ML-r2SCAN with HSE06 band edges gives interstitial H in TiO2 (Pca21) (in the growth that favours it most) (remark: further charges may be stable) a formation energy with the Fermi level at midgap of 0.03 eV.

ML-r2SCAN with HSE06 band edges gives Cd on Sn's site in CdSnAs2 (I-42d) (in the growth that favours it most) (remark: further charges may be stable) a formation energy with the Fermi level at midgap of 1.26 eV.